Read every value below as a machine-learned estimate of what the stated method would give, not as a calculation or measurement. Some random noise has been added.

According to ML-predicted r2SCAN, the dopant segregation energy (best interface site relative to the semiconductor interior, negative if the interface is preferred) for interstitial Ag placed at the Re-on-Si(001) interface (remark: an idealized interface) equals -2.71 eV.
The value we adopt for the ML-predicted r2SCAN dopant segregation energy (best interface site relative to the semiconductor interior, negative if the interface is preferred) of a single Ru interstitial located at the Si(001)/Pt3Sn boundary (remark: an idealized interface) is -1.7 eV.
We consider W at an interstitial site at the plane of contact between CoSi2 and Ge(111) (remark: an idealized interface), for which the ML-predicted r2SCAN interface segregation energy is -4.04 eV.
The ML-predicted r2SCAN functional places the segregation energy (minimum dopant energy over interface sites minus its energy within the semiconductor) for the Zr2Rh/Ge(111) heterointerface hosting Sb substituting for Ge (remark: an idealized interface) at -1.58 eV.
For the solute segregation energy (energy with the dopant at its preferred interface site less that with it in the semiconductor) for an interface between PtAl2 and Si(110) containing N on the Si sublattice (remark: an idealized interface), the ML-predicted r2SCAN value is -2.96 eV.
ML-predicted r2SCAN predicts the best-site segregation energy (interface minus semiconductor interior) for a single Hf interstitial at the SiGe3(001) face beneath a layer of Tm0.7Al0.3O0.91N0.39 (remark: an idealized interface; a learned potential made the glass) to be about -7.7 eV.
We consider the Mo_i defect located at the Si(110)/IrSi boundary (remark: an idealized interface), for which the ML-predicted r2SCAN interfacial segregation energy is about -1.8 eV.
If ML-predicted r2SCAN is used for the PtZn (relaxed from COD 1522602)/Si(001) interface with Cl at an interstitial site (remark: an idealized interface), the resulting segregation energy (negative when the best interface site is more stable than a site inside the semiconductor) is about -2.9 eV.
In this work, the interfacial dopant segregation energy for an interface between CuTe and Si(110) containing In on the Si sublattice (remark: an idealized interface) at the ML-predicted r2SCAN level is about -1.9 eV.
The table lists the ML-predicted r2SCAN segregation energy for an interface between CaGe and Ge(110) containing Mg on a host lattice site (remark: an idealized interface) as -1.2 eV.
For the interface segregation energy (lowest-energy interface site minus semiconductor bulk site) for an interstitial Ta atom where Yb meets Si(111) (remark: an idealized interface), the ML-predicted r2SCAN value is about -1.8 eV.
Q: What is the ML-predicted r2SCAN best-site segregation energy for the Ba/Si(001) heterointerface hosting the Nb_i defect (remark: an idealized interface)? A: -0.98 eV.
Within the ML-predicted r2SCAN approximation, the minimum segregation energy (interface minus semiconductor interior, at the most favourable site) for one Mg atom in place of a host Ge atom at the Ge(110) face beneath a layer of LaGe (remark: an idealized interface) takes the value -1.9 eV.
The predicted dopant segregation energy for MoIr (relaxed from COD 1523679) on SiGe(001) with a single Sc interstitial at the interface (remark: an idealized interface), using ML-predicted r2SCAN, is -3.79 eV.
